A fitted model's guesses for known or invented materials (not simulated directly).

When amorphous gallium-tellurium-sulfur (18 at.% Ga, 6 at.% Te and 76 at.% S) is calculated with an ML model of a learned potential, the density ρ is 2.81 g/cm3.